Estimates, from a fitted model

# ML-estimated thermal conductivity k [W/(m K)]; ML-estimated point of fusion [K]
ZnP 3.11 1200
Ba$_{4}$NdB$_{3}$O$_{10}$ 1.43 1800
MgSiSb$_{2}$ 10.3 950
dysprosium terbium sulfide (Dy$_{1.9}$Tb$_{0.1}$S$_{3}$) 1.53 1900
Ir$_{0.8372}$I$_{0.0728}$Se$_{2}$ 3.23 1500
potassium barium selenide (K$_{2}$BaSe$_{2}$) 2.17 1400
Zn0.99Be0.01Te 9.4 1500
Yb$_{2}$Ir$_{4}$SeO$_{14}$ 6.0 1500
SrYCoO4 3.09 1900
Ge9S2 3.89 780
Ta0.9682V0.0618Se2 4.09 1600
Mg$_{0.1}$Ba$_{0.9}$Br$_{2}$F$_{8}$ 0.67 430
Cs$_{3}$SbTe$_{3}$ 0.489 910
NdSbRh 7.3 1800
thallium gallium silver selenide (TlGa$_{2}$AgSe$_{4}$) 0.491 1000
TeMoO$_{4}$ 2.32 930